| crystal | functional | remark | electron barrier [eV] |
|---|---|---|---|
| a-Zn0.6Ac0.4O1.2 on a GaSb substrate | ML-r2SCAN with hybrid band edges | a learned potential made the glass; this method failed a lab check | 0.88 |